Within ML-r2SCAN, NbCu2Al in P4/mmm is found to have a lightness (L*) of 71.2. Mg on the Hg site in ordered Mg0.5Hg0.5S in I-42d (at the chemical potential limit most favorable to the defect) was studied in ML-r2SCAN with HSE06 band edges (remark: further charges may be stable), where its defect formation energy at the valence band maximum (q = 0) equals -0.04 eV. Within ML-r2SCAN, CaSmCuO3Cl in P4/nmm is found to have a Poisson's ratio of 0.267. Within ML-r2SCAN with spin–orbit coupling, K2MoO3(SeO3) in Pnma is found to have a conduction-band spin-splitting constant α of 0.0000 eV Å. Within ML-r2SCAN, Na3Sb in P6_3/mmc is found to have a conduction-band polaron binding energy of 9 meV. Within ML-r2SCAN, HfTa4AlCu6Rh6 in P-42m is found to have a lightness (L*) of 77.0. Cu2MnSiTe2S2 in C2 (at T = 300 K) was studied in ML-r2SCAN, where its wave-like tunneling share of κ_L in percent equals 2.0. Within ML-r2SCAN+rVV10, CrP2Te7 in R-3m is found to have a longitudinal wave speed c_L of 2.71 km/s. Tl3SiTe3 in P-1 was studied in ML-r2SCAN+rVV10, where its predicted band gap including spin-orbit coupling equals 0.91 eV. Within ML-r2SCAN+U, Rb3MoO5 in P-1 is found to have a spontaneous magnetization of 0.016 T. Within ML-r2SCAN shifted to the HSE06 gap, NiTa2O6 in Imm2 is found to have a refractive index at 589 nm of 2.25. Bi3CoRu2O9 in C2/m was studied in ML-r2SCAN+U shifted to the HSE06 gap, where its reciprocal dispersive power equals 8.1.